Machine-learning estimates for possibly hypothetical materials

- chalcopyrite AgAlTe2, Te self-interstitial, in the growth environment that most promotes this defect: ML-r2SCAN with HSE06 band edges (remark: further charges may be stable) formation energy with Fermi level in mid gap 1.95 eV
- Na3PaGe2Te6 (space group P-31m), Pa on the Ge site, in the growth environment that most promotes this defect: ML-r2SCAN+rVV10 with HSE06 band edges (remark: further charges may be stable) formation energy with Fermi level in mid gap 0.42 eV
- Hg3MgSe4 (space group Pmn21), interstitial H: an ML model of the study of a defect (r2SCAN, against HSE06's band edges) (remark: further charges may be stable) defect's formation energy in mid-gap, under the growth that favours it 0.76 eV
- Ca3Al3NbSi2O14 (space group P321), Co on Nb's site, in the growth that favours it most: ML-r2SCAN with HSE06 band edges (remark: further charges may be stable) formation energy with Fermi level in mid gap 0.55 eV